Estimates, from a fitted model

For each compound: ML-estimated volume per atom [Å³ per atom]; ML-estimated shear modulus [GPa]; ML-estimated Debye temperature [kelvins]; ML-estimated total thermal conductivity [W/(m K)]
Zn3AgH12N7O21 is 10.48 11.1 290 1.1
Cs₄Ir₃Se₁₄ is 30.3 10.7 140 1.1
Ba₂H₆ZnO₆ is 11.25 20.5 310 1.6
RbLi₂Br₃O₉ is 15.25 14.5 260 1.0
NaGeSe₂ is 25.5 14.1 200 1.3
KGdS₂O₆ (space group Pnma, orthorhombic) is 14.72 21.6 320 1.9
ScH₁₈I₃O₉ (space group Pmmn, orthorhombic) is 12.69 7.2 230 1.6
Ba₆BH₂O₂F₅ is 20.4 22.5 240 1.2
CuH3C5S2N5 is 13.12 7.7 250 2.7
H₃C₅SeBrO is 13.99 5.5 200 2.0
K₃NaTe₂O₈ is 15.70 25.4 320 1.9
LiEuHSO5 is 10.99 33.4 400 3.2
RbLi₂Ca₆BrO₁₀ is 13.82 48.0 480 1.9
Sb₆As₇Se₂₀S is 26.0 13.5 180 0.67
NaC6F6 is 12.54 6.6 250 1.9
Nd₃Si₂S₈Cl is 22.7 26.2 290 1.0